Surrogate-model predictions

- Pd(001) on a KTaO3(110) (cubic perovskite type) substrate: estimated r2SCAN+rVV10 (remark: this method failed a lab check: a work of adhesion's change between two substrates) work of separation 1.1 J/m²
- Pm-3m SrHg(100) on P42/mnm GeO2(101): estimated r2SCAN+rVV10 (remark: this method failed a lab check: work of separation) work of separation 3.3 J/m²
- cubic TiC(100)/cubic ScPtSb(100) interface: estimated r2SCAN+rVV10 (remark: this method failed a lab check: work of separation) work of separation 1.6 J/m²
- orthorhombic CuTe(001)/orthorhombic Ru5Si3(010) interface: estimated r2SCAN+rVV10 work of separation 1.4 J/m²